Properties predicted by machine learning (not calculations).

cubic CdSe(110)/tetragonal SnO2(100) stack by ML-r²SCAN+rVV10 with HSE06 band edges -> conduction band offset of CdSe with respect to SnO2 0.80 eV
β-TeO3(01-12)/tetragonal Zr3GeO8(001) stack by ML-r²SCAN+rVV10 with HSE06 band edges -> conduction band offset of TeO3 with respect to Zr3GeO8 -3.27 eV
cubic BP(111)B/rhombohedral Al4C3(0001) stack by ML-r²SCAN+rVV10 with HSE06 band edges -> conduction band offset of BP with respect to Al4C3 0.67 eV
tetragonal ZrO2(001)/cubic Tl2PtCl6(100) stack by ML-r²SCAN+rVV10 with HSE06 band edges -> conduction band offset of ZrO2 with respect to Tl2PtCl6 1.78 eV
cubic CeO2(111)/hexagonal MoSe2(0001) stack by ML-r²SCAN+rVV10 with HSE06 band edges -> conduction band offset of CeO2 with respect to MoSe2 0.25 eV
cubic CsCl(110)/monoclinic Al2O3(100) stack by ML-r²SCAN+rVV10 with HSE06 band edges -> conduction band offset of CsCl with respect to Al2O3 0.26 eV
I4/mmm BaO2(001) on Fm-3m CsF(100) by ML-r²SCAN+rVV10 with HSE06 band edges -> conduction band offset of BaO2 with respect to CsF -1.24 eV
tetragonal CuInS2(110)/hexagonal MoSe2(0001) stack by ML-r²SCAN+rVV10 with HSE06 band edges -> conduction band offset of CuInS2 with respect to MoSe2 -0.34 eV